Estimated by a model fitted to DFT

zinc-blende ZnS, interstitial Ru diffusion, q = +1 by surrogate r²SCAN -> migration barrier 0.8 eV
monoclinic hafnium dioxide (No. 14), pair made of O-site N and O-site N by surrogate HSE (remark: shallow levels aren't counted) -> (6+/4+) thermodynamic transition level above the valence band edge 0.49 eV
α-quartz silicon dioxide, pair made of the O self-interstitial and Si-site Re by estimated HSE (remark: shallow levels aren't counted) -> acceptor ionization energy (0/−) 4.33 eV
monoclinic zirconium oxide (No. 14), pair made of Li in an interstitial position and H in an interstitial position by surrogate HSE (remark: shallow levels aren't counted) -> (2+/0) thermodynamic transition level above the valence band edge 3.71 eV
4H-carborundum, interstitial W diffusion, q = +4 by surrogate r²SCAN -> migration barrier 2.16 eV
rhombohedral lanthanum aluminum oxide, interstitial Sn diffusion, q = +4 by ML-estimated HSE -> migration barrier 2.26 eV
antiferrodistortive strontium titanium oxide, pair made of a vacancy on the Sr sublattice and Ti-site Li by surrogate HSE -> complex binding energy (Li<sub>Ti</sub><sup>-</sup> + V<sub>Sr</sub><sup>2-</sup> → (Li<sub>Ti</sub>–V<sub>Sr</sub>)<sup>3-</sup>, energy cost of separating the pair) 0.25 eV
α-aluminium oxide (No. 167), pair made of Cl in an interstitial position and Al-site Ca by ML-HSE (remark: shallow levels aren't counted) -> acceptor ionization energy (0/−) 3.66 eV
wurtzite ZnO (P63mc), N on O's site next to Si on O's site by estimated HSE -> complex binding energy (Fermi level at the conduction band minimum, energy cost of separating the pair) 0.38 eV
MgO (Fm-3m), interstitial Cu next to interstitial Na by ML-predicted HSE -> complex binding energy (Cu<sub>i</sub><sup>+</sup> + Na<sub>i</sub><sup>+</sup> → (Cu<sub>i</sub>–Na<sub>i</sub>)<sup>2+</sup>, energy cost of separating the pair) -0.21 eV
quartz-type germanium oxide, pair made of Li in an interstitial position and Ge-site Be by ML-predicted HSE -> complex binding energy (Fermi level at the host's own trapped hole's level, energy cost of separating the pair) 0.16 eV
wurtzite gallium(III) nitride, pair made of K in an interstitial position and N-site S by surrogate HSE -> complex binding energy (S<sub>N</sub><sup>+</sup> + K<sub>i</sub><sup>+</sup> → (S<sub>N</sub>–K<sub>i</sub>)<sup>2+</sup>, energy cost of separating the pair) -0.45 eV
WC-type tantalum mononitride, diffusion of Ta-site F via Ta vacancies by ML-predicted r²SCAN -> migration barrier 3.4 eV
β-gallia, pair made of N in an interstitial position and Ga-site C by surrogate HSE (remark: shallow levels aren't counted) -> (+/0) thermodynamic transition level above the valence band edge 2.14 eV
cubic diamond (carbon), pair made of H in an interstitial position and substitutional Cl by ML-predicted HSE (remark: shallow levels aren't counted) -> (2+/+) thermodynamic transition level below the conduction band edge 3.19 eV
wurtzite aluminium nitride (No. 186), pair made of N-site Te and N-site O by ML-HSE -> complex binding energy (neutral defects, energy cost of separating the pair) 1.87 eV
β-trisilicon tetranitride, pair made of a Si antisite on the N site and Si-site Sc by surrogate HSE -> complex binding energy (Sc<sub>Si</sub><sup>+</sup> + Si<sub>N</sub><sup>2+</sup> → (Sc<sub>Si</sub>–Si<sub>N</sub>)<sup>3+</sup>, energy cost of separating the pair) 4.97 eV
HfZrO4 (Pc), Cd on Zr's site next to Y on Hf's site, an ordered alloy by ML-predicted HSE (remark: shallow levels aren't counted) -> (−/3−) thermodynamic transition level above the valence band edge 1.38 eV
rutile stannic oxide, interstitial Ta diffusion, q = +4 by ML-predicted r²SCAN -> migration barrier 1.16 eV
A-type lanthanum(III) oxide, pair made of O-site Te and La-site Re by surrogate HSE (remark: shallow levels aren't counted) -> (+/0) thermodynamic transition level above the valence band edge 3.7 eV
CuAu-I ordered InGaAs2 (P-4m2), Mo on Ga's site next to interstitial N, an ordered alloy by ML-predicted HSE -> complex binding energy (neutral defects, energy cost of separating the pair) 0.86 eV
wurtzite beryllia, pair made of H in an interstitial position and O-site C by surrogate HSE (remark: shallow levels aren't counted) -> (5+/3+) thermodynamic transition level above the valence band edge 0.34 eV
diamond cubic Si (Fd-3m), Ag on Si's site next to Bi on Si's site by surrogate HSE -> complex binding energy (Ag<sub>Si</sub><sup>-</sup> + Bi<sub>Si</sub><sup>0</sup> → (Ag<sub>Si</sub>–Bi<sub>Si</sub>)<sup>-</sup>, energy cost of separating the pair) 1.21 eV
cubic Y2O3 (Ia-3), N on O's site next to P on O's site by ML-HSE (remark: shallow levels aren't counted) -> (2+/+) thermodynamic transition level above the valence band edge 2.89 eV